Machine-learning estimates, not calculations

ML-predicted r2SCAN+rVV10 gives P6422 TaSi2(0001) on P63/mmc Tm(0001) a W_sep of 3.55 J/m2. ML-predicted r2SCAN+rVV10 predicts that a Cu15Si4(110) [I-43d]/CsICl2(11-20) [R-3m] stack (remark: this method failed a lab check: work of separation) has a W_sep of 1.36 J/m2. ML-predicted r2SCAN+rVV10 gives P63/mmc Ti(10-10) on Fm-3m Ag(111) a W_sep of 2.95 J/m2. ML-predicted r2SCAN+rVV10 gives P63/mmc NiAs(10-10) on Fm-3m Li2Se(111) (remark: this method failed a lab check: work of separation) a W_sep of 0.41 J/m2.